Formula & Symmetry & System & Functional & Remark & Result \\
\hline
V$_{2}$BaTeO$_{8}$ & P2$_{1}$/c, #14 & La$_\text{Ba}$, at the allowed chemical potentials that minimize its formation energy & ML-r²SCAN with HSE06 band edges & further charges may be stable & formation energy (E$_{F}$ = E$_{g}$/2) 0.70 eV \\
ZnCd4S5 & R3m & Li on Zn's site, in the growth that favours it most & ML-r²SCAN+rVV10 with HSE06 band edges & further charges may be stable & formation energy (E$_{F}$ = E$_{g}$/2) 0.10 eV \\
Al$_{5}$C$_{3}$As & P6$_{3}$/mmc, #194 & F$_\text{i}$ & an ML model of the study of a defect (r²SCAN, against HSE06's band edges, with one trapped carrier's self-interaction removed) & further charges may be stable & defect formation energy E$_{f}$ (E$_{F}$ at midgap, most favorable chemical potentials) 2.66 eV \\
AlCdAsTe & R3m, #160 & Al$_\text{Cd}$, at the allowed chemical potentials that minimize its formation energy & ML-r²SCAN+rVV10 with HSE06 band edges & further charges may be stable & formation energy (E$_{F}$ = E$_{g}$/2) 0.12 eV \\
Hg$_{2}$Zn$_{5}$Mg$_{2}$SeS$_{8}$ & Cmc2$_{1}$, #36 & N$_\text{S}$, at the allowed chemical potentials that minimize its formation energy & ML-r²SCAN with HSE06 band edges & further charges may be stable & formation energy (E$_{F}$ = E$_{g}$/2) 3.09 eV \\
inverse spinel magnesium gallate & P4$_{1}$22, #91 & Cl$_\text{O}$, at the allowed chemical potentials that minimize its formation energy & ML-r²SCAN with HSE06 band edges & further charges may be stable & formation energy (E$_{F}$ = E$_{g}$/2) 1.00 eV \\
zinc oxide & P6$_{3}$mc, #186 & Al$_\text{Zn}$, at the allowed chemical potentials that minimize its formation energy & ML-r²SCAN with HSE06 band edges & further charges may be stable & formation energy (E$_{F}$ = E$_{g}$/2) -1.15 eV \\
Ca4CdS5 & R3m & S vacancy, in the growth that favours it most & ML-r²SCAN+rVV10 with HSE06 band edges & further charges may be stable & formation energy (E$_{F}$ = E$_{g}$/2) 1.54 eV \\
rubidium lanthanum gadolinium oxide Rb$_{2}$LaGdO$_{4}$ & P$\bar{3}$m1, #164 & Rb$_\text{i}$, at the allowed chemical potentials that minimize its formation energy & ML-r²SCAN with HSE06 band edges & further charges may be stable & formation energy (E$_{F}$ = E$_{g}$/2) 2.82 eV \\
YFeO3 & P63cm & Y vacancy, in the growth that favours it most & ML-r²SCAN with HSE06 band edges & further charges may be stable & formation energy (E$_{F}$ = E$_{g}$/2) 4.33 eV \\
dmitryivanovite (monocalcium aluminate) & - & N$_\text{O}$, at the allowed chemical potentials that minimize its formation energy & ML-r²SCAN with HSE06 band edges & further charges may be stable & formation energy (E$_{F}$ = E$_{g}$/2) 2.34 eV \\
lithium hexafluoroferrate & R$\bar{3}$, #148 & Fe$_\text{i}$, at the allowed chemical potentials that minimize its formation energy & ML-r²SCAN with HSE06 band edges & further charges may be stable & formation energy (E$_{F}$ = E$_{g}$/2) 0.36 eV \\
boron arsenate & P3$_{1}$21, #152 & As$_\text{B}$, at the allowed chemical potentials that minimize its formation energy & ML-r²SCAN with HSE06 band edges & further charges may be stable & formation energy (E$_{F}$ = E$_{g}$/2) 2.04 eV \\
uzonite (tetraarsenic pentasulfide) & - & Na$_\text{i}$ & an ML model of the study of a defect (r²SCAN+rVV10, against HSE06's band edges) & further charges may be stable & defect formation energy E$_{f}$ (E$_{F}$ at midgap, most favorable chemical potentials) 0.74 eV \\
Hf$_{3}$GeO$_{8}$ & I$\bar{4}$2m, #121 & Mg$_\text{i}$ & an ML model of the study of a defect (r²SCAN, against HSE06's band edges) & further charges may be stable & defect formation energy E$_{f}$ (E$_{F}$ at midgap, most favorable chemical potentials) 3.81 eV \\
Ba$_{3}$SbN & P6$_{3}$/mmc, #194 & Rb$_\text{Ba}$, at the allowed chemical potentials that minimize its formation energy & ML-r²SCAN+rVV10 with HSE06 band edges & further charges may be stable & formation energy (E$_{F}$ = E$_{g}$/2) 0.51 eV \\